ML-r2SCAN meta-GGA predicts that Cu9Y4 (P-43m, cubic) has a transverse sound velocity of 2.03 km s⁻¹. ML-r2SCAN meta-GGA predicts that Pd6Ag5Si (Cmmm, orthorhombic) has a CIE L* of 81.1.